Estimates for ideal, clean interfaces

Q: What does ML-estimated r2SCAN+rVV10 give for P63/mcm Ti5Si3(0001) on Pm-3m TbMg(100)?
A: The work of separation is 2.71 J/m².

Q: What does ML-estimated r2SCAN+rVV10 give for face-centered cubic Ag(100) deposited on cubic ZnTe(110) (remark: this method failed a lab check: work of separation)?
A: The work of separation is 0.83 J/m².

Q: What does ML-estimated r2SCAN+rVV10 give for Pm-3m TbZn(110) on Pnma NiGe(101)?
A: The work of separation is 2.9 J/m².

Task: estimate the ML-estimated r2SCAN+rVV10 result for cubic Sc3InN(100) deposited on cubic TiPtSn(100) (remark: this method failed a lab check: work of separation).
Answer: work of separation 2.72 J/m²